| crystal | symmetry | functional | rms Fermi velocity [×10⁵ m/s] |
|---|---|---|---|
| YAg5Mo7 | Imm2 | ML-r2SCAN | 3.21 |
| Ba4Sb3ZnO12 | Im-3m | ML-r2SCAN | 6.76 |